# Properties predicted by machine learning for real and hypothetical materials (not calculations)

ML-DD-r2SCANH with spin-orbit coupling run on SrSn2O3 (space group Pcca) finished: estimated E_gap = 3.57 eV
ML-r²SCAN run on germanium monoarsenide (space group P6_3/m), (10-10) face, from the bulk band edges finished: ionization potential (IP) = 5.00 eV